Estimated by a model fitted to DFT

Q: What does ML-r²SCAN+rVV10 give for Ti5Al2C3(0001) [R-3m]/LaRh(010) [Cmcm]?
A: The work of separation is 2.59 J/m².

Q: What does ML-r²SCAN+rVV10 give for P63/mmc ZrNi3(10-10) on Fm-3m Ca(111)?
A: The work of separation is 2.59 J/m².

Task: estimate the ML-r²SCAN+rVV10 result for Pm-3m NbO(100) on Fd-3m LuRh2(110).
Answer: work of separation 3.85 J/m²

Q: What does ML-r²SCAN+rVV10 give for Im-3m K(110) on Pnma Ca3SiO(001) (remark: this method failed a lab check: work of separation)?
A: The work of separation is 0.36 J/m².